At the ML-DFT-r2SCAN level, K in Ni at 900 K shows a segregation free energy at grain boundaries (ΔF_seg) of -1.96 eV.

According to ML-DFT-r2SCAN, Ni with Ru in solid solution (700 K) has a segregation free energy at grain boundaries (ΔF_seg) of -0.23 eV.